Q: What does ML-r2SCAN+rVV10 give for amorphous silicon magnesium indium oxide (Si0.71Mg0.21In0.08O1.75) (remark: a learned potential made the glass)?
A: The dens. is 2.8 g/cc.

Task: estimate the ML-r2SCAN+rVV10 result for amorphous Nb-S-La (36 at.% S and 19 at.% La, balance Nb) (remark: a learned potential made the glass).
Answer: dens. 6.4 g/cc

Task: estimate the ML-r2SCAN+rVV10 result for amorphous B26.9Si13.9O41.5N17.8 (remark: a learned potential made the glass).
Answer: dens. 2.1 g/cc

Task: estimate the ML-r2SCAN+rVV10 result for amorphous boron calcium aluminum oxide (B0.47Ca0.29Al0.24O1.355) (remark: a learned potential made the glass).
Answer: dens. 2.6 g/cc

Task: estimate the ML-r2SCAN+rVV10 result for amorphous indium gallium aluminum zinc oxide (In0.58Ga0.28Al0.09Zn0.05O1.475) (remark: a learned potential made the glass).
Answer: dens. 6.1 g/cc

Q: What does ML-r²SCAN give for amorphous Co-B-Zr-Sc (25 at.% B, 16 at.% Zr and 7 at.% Sc, balance Co) (remark: a learned potential made the glass)?
A: The dens. is 7.2 g/cc.

Task: estimate the ML-r2SCAN+rVV10 result for amorphous Se35P12As17Te36 (remark: a learned potential made the glass).
Answer: dens. 4.8 g/cc

Task: estimate the ML-r2SCAN+rVV10 result for amorphous La66Zr21Si13 oxide (remark: a learned potential made the glass).
Answer: dens. 5.7 g/cc

Q: What does ML-r2SCAN+rVV10 give for amorphous Se-Sb-As (22 at.% Sb and 13 at.% As, balance Se) (remark: a learned potential made the glass)?
A: The dens. is 4.9 g/cc.

Q: What does ML-r2SCAN+rVV10 give for amorphous tantalum aluminum silicon titanium oxide (Ta0.55Al0.21Si0.17Ti0.07O2.17) (remark: a learned potential made the glass)?
A: The dens. is 5.7 g/cc.

Q: What does ML-r2SCAN+rVV10 give for amorphous Ta-Ge-S (37 at.% Ge and 8 at.% S, balance Ta) (remark: a learned potential made the glass)?
A: The dens. is 12.4 g/cc.

Q: What does ML-r²SCAN give for amorphous Nb-Y-Ge (45 at.% Y and 3 at.% Ge, balance Nb) (remark: a learned potential made the glass)?
A: The dens. is 6.1 g/cc.

Task: estimate the ML-r²SCAN result for amorphous Ni-B-Fe (21 at.% B and 8 at.% Fe, balance Ni) (remark: a learned potential made the glass).
Answer: dens. 8.3 g/cc

Task: estimate the ML-r2SCAN+rVV10 result for amorphous Si54Y24Al22 oxide (remark: a learned potential made the glass).
Answer: dens. 3.2 g/cc

Task: estimate the ML-r²SCAN result for amorphous W-Al-Zr (8 at.% Al and 6 at.% Zr, balance W) (remark: a learned potential made the glass).
Answer: dens. 16.2 g/cc

Q: What does ML-r2SCAN+rVV10 give for amorphous Se-Ge-S (35 at.% Ge and 17 at.% S, balance Se) (remark: a learned potential made the glass)?
A: The dens. is 3.9 g/cc.